Task: estimate the ML-PBEsol result for Hf₃N₅Y (space group Cmcm).
Answer: bulk modulus 221 GPa

Q: What does ML-r2SCAN give for a Cr₂Cs₃KO₈(112̄2) slab (space group P3̄m1)?
A: The valence band maximum below the vacuum level is 5.41 eV.

Task: estimate the ML-r2SCAN+rVV10 result for amorphous La78Ni22 oxynitride with 30% N (remark: a learned potential made the glass).
Answer: Young's modulus 73 GPa

Q: What does ML-r2SCAN give for a NaNbO₆Sr₃(011̄2) slab (space group R3̄c)?
A: The E_surf is 1.11 J m⁻².

Q: What does ML-r2SCAN with HSE06 band edges give for a substitutional Y impurity at the C site in C₆H₁₀O₃ (space group P3₂) (in the growth environment that most promotes this defect) (remark: further charges may be stable)?
A: The defect formation energy E^f for a mid-gap Fermi level is 5.13 eV.

Q: What does ML-r2SCAN give for BaGaY (space group P4/nmm)?
A: The estimated bandgap energy is 0.00 eV.

Task: estimate the ML-r2SCAN result for Ge₈In₆Mo₅ (space group Pnma).
Answer: bulk modulus 116 GPa

Q: What does ML-r2SCAN+rVV10 give for a-ZnO-GeO₂-Ta₂O₅ (molar ratio 44.8:40.2:14.9) (remark: a learned potential made the glass)?
A: The mass density ρm is 5.89 g/cm3.

Q: What does ML-LDA give for a CTa₃(031) slab (space group Pnma)?
A: The work function is 4.48 eV.

Task: estimate the ML-r2SCAN result for amorphous SiO2/HfO2 with an oxide layer of 50% Ca and 50% Bi (remark: a learned potential made the glass; this method failed a lab check; the HfO2 is largely crystalline).
Answer: Vth shift -0.858 V

Q: What does ML-r2SCAN+rVV10 with HSE06 band edges give for the gallium oxide (0001) [R3̄c]/magnesium carbonate (101̄4) [R3̄c] heterointerface?
A: The valence-band offset (Ga₂O₃ minus MgCO₃) is 0.94 eV.

Task: estimate the ML-r2SCAN result for the gallium nitride (0001̄)/RhBi interface.
Answer: interface energy per unit area 1.72 J m⁻²

Q: What does ML-QSGW give for Pd₂Rb₂S₃ (space group Fmmm)?
A: The estimated bandgap energy is 3.08 eV.

Task: estimate the ML-r2SCAN result for the interface between crystalline La₃ZrN₄ and a-HfO₂, with 2 interfacial O atoms per nm² (remark: a learned potential made the glass).
Answer: W_sep (unrelaxed) 3.46 J m⁻²

Task: estimate the ML-r2SCAN result for Gd₂O₁₂W₃ (space group P2₁3).
Answer: modulus of rigidity 15.2 GPa

Q: What does ML-r2SCAN give for a-Si₀.₅₄Mg₀.₄₆O₀.₄₃N₀.₇₄ (remark: a learned potential made the glass)?
A: The zero-frequency dielectric constant is 9.6.

Q: What does ML-r2SCAN+U give for H₃LiNi (space group R3) (remark: without LO-TO splitting)?
A: The ω_max(Γ) is 1656 1/cm.

Q: What does ML-r2SCAN with HSE06 band edges give for the α-Ga₂O₃(0001)/Ti₃Pt₅ interface (remark: this method failed a lab check)?
A: The electron Schottky barrier is 0.45 eV.

Task: estimate the ML-r2SCAN+rVV10 result for ML germanium monosulfide/ruthenium(101̄1).
Answer: Wad (unrelaxed) 3.54 J m⁻²

Q: What does ML-r2SCAN give for CaCr₂K₂O₈ (space group R3̄m)?
A: The bulk modulus is 46.5 GPa.

Task: estimate the ML-r2SCAN with hybrid band edges result for amorphous Si0.9La0.1O1.95 on 4H-SiC (remark: a learned potential made the glass; this method failed a lab check).
Answer: conduction-band offset (Si₀.₉La₀.₁O₁.₉₅ minus 4H-SiC) 2.86 eV

Task: estimate the ML-r2SCAN with HSE06 band edges result for the gallium arsenide (001)/RuSb interface (remark: this method failed a lab check).
Answer: electron Schottky barrier 0.78 eV

Q: What does ML-r2SCAN+U give for the (100) surface of GaAs3O6 (space group Cmc21) (from the bulk band edges)?
A: The valence band maximum below the vacuum level is 6.51 eV.

Q: What does ML-r2SCAN+rVV10 give for magnesium silicide (111) [Fm3̄m] covered by magnesium diboride (101̄1) [P6/mmm] (remark: this method failed a lab check)?
A: The ideal work of separation (W_sep) is 1.26 J m⁻².

Task: estimate the ML-r2SCAN result for BInTi (space group Cmmm).
Answer: formation energy from the elements -0.59 eV atom⁻¹

Q: What does an ML model of the study of a defect (r2SCAN, against HSE06's band edges) give for a H interstitial in BeN₂Si (space group I4̄2d) (remark: further charges may be stable)?
A: The E_form (mid-gap Fermi level, growth conditions favoring the defect) is 2.10 eV.

Q: What does ML-r2SCAN with HSE06 band edges give for the P vacancy in Ag₃Ge₈P₁₇Sr (space group P1) (remark: further charges may be stable)?
A: The (0/-) acceptor level above the valence band is 0.47 eV.

Task: estimate the ML-r2SCAN result for BrClH₂N₄Sr₈ (space group P2₁).
Answer: estimated bandgap energy 2.08 eV

Task: estimate the ML-r2SCAN with HSE06 band edges result for the Ga₂AsP(001)/Pd₃Sn interface (remark: this method failed a lab check).
Answer: electron Schottky barrier 1.15 eV

Q: What does ML-r2SCAN with HSE06 band edges give for the F-terminated diamond(110)/erbium bismuthide interface (remark: this method failed a lab check; 4f levels left out)?
A: The electron Schottky barrier is 0.71 eV.

Task: estimate the ML-HSE06 with spin–orbit coupling result for In0.4375Ga0.5625As/GaP0.3125Sb0.6875 on In0.25Al0.75As(001) (remark: this method failed a lab check).
Answer: valence-band offset (In₀.₄₃₇₅Ga₀.₅₆₂₅As minus GaP₀.₃₁₂₅Sb₀.₆₈₇₅) -0.54 eV

Q: What does ML-r2SCAN give for the (201) surface of Nb3Ge2 (space group P4/mbm)?
A: The work function is 4.43 eV.